Estimated by a model fitted to DFT

## beta-Si3N4, Li atom occupying a Si site next to Ti replacing a Si atom
ML-estimated HSE06 results
remark: shallow levels aren't counted
thermodynamic -1/-2 level above the valence band: 2.05 eV

## HfZrO4 in Pc, Ag on Hf's site next to interstitial Li, an ordered alloy
ML-estimated HSE06 results
binding energy (positive if they attract) (Ag_Hf(-1) + Li_i(+1) → Ag_Hf–Li_i(0)): 0.8 eV

## MgO, Nb_Mg bound to a nearest-neighbour Mg vacancy with charge +1, rock-salt
surrogate HSE06 results
rate-limiting migration barrier: 3.52 eV

## α-Al2O3, nearest-neighbour configuration of the Cl-on-O substitution and substitutional B on the Al site
surrogate HSE06 results
binding energy at E_F = the conduction band's bottom: 2.48 eV

## In2O3, vacancy-assisted Cl on O sites (with V_O) carrying total charge +1, bixbyite
ML-predicted r2SCAN results
migration enthalpy: 2.62 eV

## 4H-SiC, complex of N on the Si sublattice and Ca substituting for C at nearest-neighbour separation
ML-predicted HSE06 results
energy released by the reaction Ca_C(+1) + N_Si(+1) → Ca_C–N_Si(+2): 2.38 eV

## rhombohedral LaAlO3, diffusing Ge interstitials, q = 0
surrogate r2SCAN results
migration barrier: 1.03 eV

## bulk 2H-WS2, Ti_W-Y_W complex
surrogate HSE06 results
neutral complex dissociation energy: 0.59 eV

## quartz (SiO2) in P3221, 1NN complex of substitutional Y on the Si site with P substituting for Si
surrogate HSE06 results
binding energy for E_F pinned at the valence band's top: -0.04 eV

## Y3Al5O12 in Ia-3d, Ru interstitial carrying total charge +1, garnet
ML-estimated r2SCAN results
diffusion barrier: 0.96 eV

## wurtzite GaN in P63mc, complex of interstitial vanadium and interstitial Cr
ML-estimated DFT-HSE06 results
remark: shallow levels aren't counted
transition level above valence band (+2/+1): 2.08 eV

## HfO2 in Pca21, complex of substitutional Al on the Hf sublattice and Lu in place of one Hf atom
ML-HSE06 results
remark: shallow levels aren't counted
ε(0/-2) referenced to the valence band edge: 1.44 eV